ML estimates for known or invented materials.

Task: estimate the ML-r2SCAN result for Ni2LiSbTe2 (P63/mmc).
Answer: quasi-static Q_LSPR (−ε_1/ε_2) at 633 nm 0.1

Q: What does ML-r²SCAN and r²SCAN+rVV10 give for Ga4MgAs4Se (R3m)?
A: The vibrational part of the static dielectric constant is 2.3.

Task: estimate the ML-r²SCAN+rVV10 result for Hg3Sn2Na2Ba3S14 (Aea2).
Answer: m_h* (DOS) 3.7 m0

Q: What does ML-r2SCAN give for cobalt silver oxide (Co2AgO3) (P-1)?
A: The imaginary part of the interband dielectric function at 0.75 eV is 8.

Q: What does ML-r2SCAN give for PrHfSb5Pb3O15 (P-1)?
A: The cohesive energy of the solid is 4.9 eV per atom.

Task: estimate the ML-r2SCAN result for the Pd-Sn compound PdSn5 (P4/mmm).
Answer: optical reflectivity R at 633 nm 79 %

Task: estimate the ML-r²SCAN+rVV10 with HSE06 band edges result for Li on Hg's site in HgZn2Se3 (Cc) (in the growth that favours it most) (remark: further charges may be stable).
Answer: defect formation energy of the +1 charge state for E_F at the valence band edge 1.3 eV

Task: estimate the ML-r2SCAN result for Ba2La4Ga3Sn (P-4m2).
Answer: CIELAB lightness L* 79